Values estimated by a neural network for real and hypothetical materials (not calculations):

ML-r2SCAN+rVV10 predicts that Y6Si2HSe3 in Pm, no. 6 has a width of the energy range where the principal components of Re ε differ in sign of 0.00 eV.
ML-DFT-r2SCAN predicts that Tb3YBe2Tl8Si6 in I222, no. 23 has a width of the energy range where the principal components of Re ε differ in sign of 0.00 eV.
ML-DFT-r2SCAN predicts that Hf5TaOs4 in P4/mmm has a width of the energy range where the principal components of Re ε differ in sign of 0.00 eV.
ML-DFT-r2SCAN predicts that Ca3TiAl2Ge2 in P6/mmm, no. 191 has a width of the energy range where the principal components of Re ε differ in sign of 0.00 eV.
ML-DFT-r2SCAN predicts that Cd3Mg7 in P-1, no. 2 has a width of the energy range where the principal components of Re ε differ in sign of 0.00 eV.
ML-r2SCAN+rVV10 gives PtBiSb in C2, no. 5 a width of the energy range where the principal components of Re ε differ in sign of 0.00 eV.
ML-r2SCAN+rVV10 gives Sc4SbTe2Co in P2/m, no. 10 a width of the energy range where the principal components of Re ε differ in sign of 0.00 eV.
ML-DFT-r2SCAN gives LaRu2B6 in Immm, no. 71 a width of the energy range where the principal components of Re ε differ in sign of 0.00 eV.
ML-DFT-r2SCAN predicts that SrLa2Rh9 in R-3m has a width of the energy range where the principal components of Re ε differ in sign of 0.00 eV.
ML-DFT-r2SCAN predicts that Ba3Sr2Ta25O40 in Imma, no. 74 has a width of the energy range where the principal components of Re ε differ in sign of 0.03 eV.
ML-DFT-r2SCAN gives Na6Fe5Os5Pb4 in P4/nmm a width of the energy range where the principal components of Re ε differ in sign of 0.04 eV.
ML-DFT-r2SCAN predicts that HfSiP2 in P-3m1, no. 164 has a width of the energy range where the principal components of Re ε differ in sign of 0.00 eV.
ML-DFT-r2SCAN predicts that SmMnSi2 in Cmcm has a width of the energy range where the principal components of Re ε differ in sign of 0.00 eV.
ML-r2SCAN+rVV10 gives In6AuBi4 in P-6m2, no. 187 a width of the energy range where the principal components of Re ε differ in sign of 0.00 eV.
ML-DFT-r2SCAN gives PdPtCd in Pnma, no. 62 a width of the energy range where the principal components of Re ε differ in sign of 0.00 eV.
ML-DFT-r2SCAN gives CaIr2AlSi in P4/nmm, no. 129 a width of the energy range where the principal components of Re ε differ in sign of 0.00 eV.
ML-DFT-r2SCAN predicts that Hf2Sc2Cu9AsPd6 in P3m1, no. 156 has a width of the energy range where the principal components of Re ε differ in sign of 0.00 eV.
ML-DFT-r2SCAN gives LaFeSb3Cu in P-6m2, no. 187 a width of the energy range where the principal components of Re ε differ in sign of 0.00 eV.
ML-DFT-r2SCAN gives Sr3Cd3Ge2Ga in P-62m, no. 189 a width of the energy range where the principal components of Re ε differ in sign of 0.00 eV.
ML-DFT-r2SCAN predicts that YPd8Ni2 in C2/m, no. 12 has a width of the energy range where the principal components of Re ε differ in sign of 0.00 eV.
ML-DFT-r2SCAN gives BaCa3CuAg3Au16 in C2/m, no. 12 a width of the energy range where the principal components of Re ε differ in sign of 0.00 eV.
ML-r2SCAN+rVV10 predicts that La5GaTe4 in P-62m, no. 189 has a width of the energy range where the principal components of Re ε differ in sign of 0.00 eV.
ML-r2SCAN+rVV10 gives Y4SiSb2 in P4/nmm, no. 129 a width of the energy range where the principal components of Re ε differ in sign of 0.00 eV.
ML-DFT-r2SCAN gives Mg3NiZn3Ge2 in P-62m a width of the energy range where the principal components of Re ε differ in sign of 0.00 eV.